Approximate values from a learned model for real and hypothetical materials (not simulated directly):

Within ML-r²SCAN+rVV10, C14H4N2O8Zn2 (P42/mnm) is found to have a valence-band hole effective mass of 8.0 m_0.